Estimates, from a fitted model

# ML-estimated static permittivity; ML-estimated enthalpy of formation [eV/atom]
CaOsO3 = 20.4 -2.0
EuGd2Se4 = 17.0 -2.2
LiHoBr4 = 8.1 -2.0
monoclinic CaSnGeO5 (C2/c) = 14.7 -2.4
K0.19Yb0.81BrO3 = 9.0 -1.5
NbO2I = 17.4 -2.2
Ba2YbNb0.5Ta0.5Ce0.018O6.036 = 32.3 -3.5
RbSrVO4 = 9.7 -2.8
Na2Zn(HfO3)2 (P21/c) = 16.4 -3.0
Na2W2S7 = 9.9 -0.74
ReNiO3 = 13.9 -1.5
LiCa2Br4Cl = 7.6 -2.3
SrIBr = 8.9 -2.2
Cd7O12Pb0.9Ba0.1 = 15.6 -1.1
CaMnF6 = 5.4 -3.2
EuMgTa3Pb2O12 = 52 -2.8
Se8SnV4 = 16.3 -0.8
AgSb3O8 = 12.1 -1.4
FeSeO3 = 11.9 -1.2
K2Sr3Mn2I6O21 = 9.4 -1.4
SeN2O6 = 6.2 -0.33
Fe2Nb3O8 = 19.5 -2.4
Ba3NiHgC2O9 = 11.5 -2.2
orthorhombic HoTiNbO6 (Pbcn) = 25.1 -3.4
EuSiO3 = 9.0 -3.4
Al0.6In0.4N = 10.3 -1.0
SrClI = 8.8 -2.4
Ga0.99Fe0.01HO2 = 11.6 -1.8
HfCr2O10 = 8.6 -1.9
Sr5(Al7O13)2 = 10.6 -3.5
Ge3Hg3N3O5Si = 10.6 -1.0
LiCuF3 (Pm-3m) = 7.6 -2.4